# Machine-learning estimates for real and hypothetical materials

ML-HSE06 run on monoclinic GaB₃C₃ [C2/m] finished: estimated E_g = 1.48 eV
ML-HSE06 run on monoclinic Ba₅HfO₄(BO₃)₂ [P2/m] finished: estimated E_g = 4.75 eV
ML-HSE06 run on orthorhombic Ba₂YAlS₅ [Cmc2₁] finished: estimated E_g = 2.98 eV
ML-HSEsol run on monoclinic KTbP₄O₁₂ [P2₁] (remark: 4f levels left out) finished: estimated E_g = 7.56 eV
ML-HSE06 run on triclinic Ni₄Ag₄Bi₄Se₃S₉ [P1̄] finished: estimated E_g = 1.03 eV
ML-HSE06 run on orthorhombic La₂Al₃Sn₁₀Bi₅ [Cmm2] finished: estimated E_g = 0.00 eV
ML-HSE06 run on SrScRhS4 [R3m] finished: estimated E_g = 1.86 eV
ML-HSE06 run on Er6Mg3Zr3Sc2PbN [I4/mmm] (remark: 4f levels left out) finished: estimated E_g = 0.00 eV
ML-GW (G₀W₀@HSE06) run on tetragonal CuSc₂InS₄ [I4̄2m] finished: estimated E_g = 2.01 eV
ML-HSE06 run on orthorhombic Ca₅GeP₂ [Pnma] finished: estimated E_g = 0.90 eV
ML-HSE06 run on monoclinic MnAl₃ [C2/m] finished: estimated E_g = 0.00 eV
ML-HSE06 run on hexagonal CsAgF₂ [P6₃/mmc] finished: estimated E_g = 3.97 eV
ML-HSE06 run on tetragonal CsRb₃CaCr₃I₆Sn₆ [P4mm] finished: estimated E_g = 0.00 eV
ML-HSE06 run on trigonal U₂H₂Br₃Cl [P3m1] finished: estimated E_g = 2.30 eV
ML-HSEsol run on tetragonal Ga₄GeTe₄ [I4̄] finished: estimated E_g = 1.55 eV
ML-HSE06 run on monoclinic Rb₂Nb₂P₂S₁₁ [P2₁/m] finished: estimated E_g = 2.31 eV
ML-HSE06 run on triclinic Be₃Ni₂O₅ [P1̄] finished: estimated E_g = 4.19 eV
ML-GW (G₀W₀@r²SCAN) run on cubic Co₅MnSe₈ [F4̄3m] finished: estimated E_g = 0.49 eV
ML-HSE06 run on MnIn15O24 [P2/c] finished: estimated E_g = 2.15 eV
ML-HSE06 run on orthorhombic ScSnSbS₅ [Pnma] finished: estimated E_g = 1.42 eV
ML-HSE06 run on CoSiSn [Fddd] finished: estimated E_g = 0.00 eV
ML-HSE06 run on monoclinic V₅O₄ [C2/m] finished: estimated E_g = 0.43 eV
ML-HSE06 run on orthorhombic Mn₄SeN₇F₈ [P2₁2₁2₁] finished: estimated E_g = 3.69 eV
ML-HSE06 run on monoclinic BaMg₄Si₂N₆ [C2/c] finished: estimated E_g = 3.66 eV